# Approximate values from a learned model for materials that may not exist (not first-principles results)

According to ML-HSE06+SOC, the Cd₀.₂₅Mg₀.₇₅S₀.₄₃₇₅Se₀.₅₆₂₅/AlSb₀.₃₁₂₅P₀.₆₈₇₅ heterojunction on InP(001) (remark: this method failed a lab check) has a hole barrier from the first layer into the second of -1.71 eV. At the ML-HSE06+SOC level, the In₀.₁₂₅Ga₀.₈₇₅As₀.₁₈₇₅P₀.₈₁₂₅/In₀.₁₈₇₅Al₀.₆₈₇₅Ga₀.₁₂₅P heterojunction on GaAs(001) (remark: this method failed a lab check) shows a hole barrier from the first layer into the second of 0.50 eV. At the ML-HSE06+SOC level, the GaSb₀.₉₃₇₅As₀.₀₆₂₅/Al₀.₆₂₅In₀.₃₇₅As heterojunction on Ge(110) (remark: this method failed a lab check) shows a hole barrier from the first layer into the second of 1.30 eV. At the ML-HSE06+SOC level, the Al₀.₁₈₇₅In₀.₈₁₂₅P/In₀.₆₂₅Al₀.₀₆₂₅Ga₀.₃₁₂₅As₀.₇₅Sb₀.₂₅ heterojunction on InAs₀.₉₃₇₅P₀.₀₆₂₅(001) (remark: this method failed a lab check) shows a hole barrier from the first layer into the second of -0.50 eV. At the ML-HSE06+SOC level, the InP₀.₉₃₇₅As₀.₀₆₂₅/GaSb₀.₉₃₇₅As₀.₀₆₂₅ heterojunction on InP(001) (remark: this method failed a lab check) shows a hole barrier from the first layer into the second of -1.17 eV. According to ML-HSE06+SOC, the Mg₀.₁₈₇₅Cd₀.₈₁₂₅Se/CdTe₀.₃₁₂₅S₀.₆₈₇₅ heterojunction on GaSb(001) (remark: this method failed a lab check) has a hole barrier from the first layer into the second of -0.37 eV. According to ML-HSE06+SOC, the Ga₀.₃₇₅In₀.₆₂₅As/InAs heterojunction on InAs(001) (remark: this method failed a lab check) has a hole barrier from the first layer into the second of 0.12 eV. According to ML-HSE06+SOC, the In₀.₃₁₂₅Ga₀.₆₈₇₅As₀.₁₈₇₅Sb₀.₈₁₂₅/Al₀.₂₅In₀.₇₅P heterojunction on InP(001) (remark: this method failed a lab check) has a hole barrier from the first layer into the second of 1.30 eV. According to ML-HSE06+SOC, InAs0.0625P0.9375/InP on In0.3Ga0.7As(110) (remark: this method failed a lab check) has a hole barrier from the first layer into the second of 0.05 eV. According to ML-HSE06+SOC, the InN₀.₇₅As₀.₂₅/Ge heterojunction on GaP(001) (remark: this method failed a lab check) has a hole barrier from the first layer into the second of -0.31 eV. At the ML-HSE06+SOC level, the GaP/Ge₀.₈₇₅Si₀.₁₂₅ heterojunction on AlP(001) (remark: this method failed a lab check) shows a hole barrier from the first layer into the second of -1.17 eV. According to ML-HSE06+SOC, the In₀.₆₂₅Al₀.₁₈₇₅Ga₀.₁₈₇₅As/Ga₀.₃₁₂₅Al₀.₆₈₇₅As heterojunction on InP(110) (remark: this method failed a lab check) has a hole barrier from the first layer into the second of 0.17 eV. According to ML-HSE06+SOC, the MgSe₀.₆₂₅S₀.₃₇₅/In₀.₃₇₅Al₀.₆₂₅As₀.₂₅Sb₀.₇₅ heterojunction on In₀.₅Ga₀.₅Sb(001) (remark: this method failed a lab check) has a hole barrier from the first layer into the second of -1.92 eV. At the ML-HSE06+SOC level, the Ge/Ge₀.₈₇₅Si₀.₁₂₅ heterojunction on Si(001) (remark: this method failed a lab check) shows a hole barrier from the first layer into the second of 0.14 eV. According to ML-HSE06+SOC, the In₀.₃₇₅Ga₀.₆₂₅As₀.₁₂₅Sb₀.₈₇₅/In₀.₂₅Al₀.₇₅As₀.₇₅Sb₀.₂₅ heterojunction on InP(001) (remark: this method failed a lab check) has a hole barrier from the first layer into the second of 1.00 eV. At the ML-HSE06+SOC level, the Ga₀.₅₆₂₅In₀.₄₃₇₅Sb/Al₀.₅₆₂₅In₀.₄₃₇₅Sb heterojunction on In₀.₁₂₅Al₀.₈₇₅Sb(001) (remark: this method failed a lab check) shows a hole barrier from the first layer into the second of 0.24 eV. At the ML-HSE06+SOC level, the In₀.₆₈₇₅Al₀.₁₈₇₅Ga₀.₁₂₅P/Al₀.₁₂₅Ga₀.₈₇₅As₀.₈₁₂₅P₀.₁₈₇₅ heterojunction on In₀.₂₉₇Ga₀.₇₀₃As(110) (remark: this method failed a lab check) shows a hole barrier from the first layer into the second of -0.49 eV. According to ML-HSE06+SOC, In0.5Ga0.5P/GaAs0.375Sb0.625 on InP(001) (remark: this method failed a lab check) has a hole barrier from the first layer into the second of -0.76 eV. At the ML-HSE06+SOC level, In0.9375Ga0.0625As0.9375Sb0.0625/InAs0.1875P0.8125 on InP(001) (remark: this method failed a lab check) shows a hole barrier from the first layer into the second of 0.55 eV. According to ML-HSE06+SOC, the GaSb₀.₆₈₇₅As₀.₃₁₂₅/AlSb₀.₈₇₅As₀.₁₂₅ heterojunction on InAs₀.₇₅Sb₀.₂₅(001) (remark: this method failed a lab check) has a hole barrier from the first layer into the second of 0.47 eV. At the ML-HSE06+SOC level, the Ge/Al₀.₁₈₇₅Ga₀.₈₁₂₅As₀.₇₅P₀.₂₅ heterojunction on InP(001) (remark: this method failed a lab check) shows a hole barrier from the first layer into the second of 0.64 eV. At the ML-HSE06+SOC level, GaAs0.1875Sb0.8125/In0.1875Al0.8125As0.4375Sb0.5625 on InP0.875Sb0.125(001) (remark: this method failed a lab check) shows a hole barrier from the first layer into the second of 0.53 eV. According to ML-HSE06+SOC, Al0.6875Ga0.3125Sb/InAs0.8125Sb0.1875 on InP(001) (remark: this method failed a lab check) has a hole barrier from the first layer into the second of 0.19 eV. According to ML-HSE06+SOC, AlAs0.6875Sb0.3125/GaAs0.5P0.5 on In0.125Ga0.875As(001) (remark: this method failed a lab check) has a hole barrier from the first layer into the second of 0.08 eV. According to ML-HSE06+SOC, the In₀.₅Al₀.₄₃₇₅Ga₀.₀₆₂₅As/In₀.₁₈₇₅Al₀.₆₈₇₅Ga₀.₁₂₅As₀.₅₆₂₅Sb₀.₄₃₇₅ heterojunction on InP(001) (remark: this method failed a lab check) has a hole barrier from the first layer into the second of -0.36 eV. According to ML-HSE06+SOC, the Ga₀.₃₁₂₅In₀.₆₈₇₅As/Al₀.₁₂₅Ga₀.₈₇₅As₀.₁₈₇₅Sb₀.₈₁₂₅ heterojunction on In₀.₁₂₅Al₀.₈₇₅Sb(001) (remark: this method failed a lab check) has a hole barrier from the first layer into the second of -0.33 eV. According to ML-HSE06+SOC, the Hg₀.₂₅Cd₀.₆₈₇₅Mg₀.₀₆₂₅Te/Mg₀.₃₇₅Hg₀.₆₂₅Te heterojunction on CdTe(001) (remark: this method failed a lab check) has a hole barrier from the first layer into the second of 0.00 eV. At the ML-HSE06+SOC level, In0.75Ga0.25As/Hg0.25Zn0.75Te on GaSb(110) (remark: this method failed a lab check) shows a hole barrier from the first layer into the second of -0.05 eV. According to ML-HSE06+SOC, In0.5625Al0.4375P/Si0.21875Ge0.78125 on Al0.5Ga0.5As(001) (remark: this method failed a lab check) has a hole barrier from the first layer into the second of -1.09 eV. According to ML-HSE06+SOC, the Ga₀.₅₆₂₅In₀.₄₃₇₅P/In₀.₁₂₅Al₀.₁₈₇₅Ga₀.₆₈₇₅As heterojunction on Si₀.₅Ge₀.₅(001) (remark: this method failed a lab check) has a hole barrier from the first layer into the second of -0.44 eV. According to ML-HSE06+SOC, the Ga₀.₆₂₅Al₀.₃₇₅P/AlP heterojunction on Si(110) (remark: this method failed a lab check) has a hole barrier from the first layer into the second of 0.37 eV. At the ML-HSE06+SOC level, Hg0.1875Mg0.8125Se/In0.25Al0.75As0.75Sb0.25 on InP(110) (remark: this method failed a lab check) shows a hole barrier from the first layer into the second of -1.36 eV.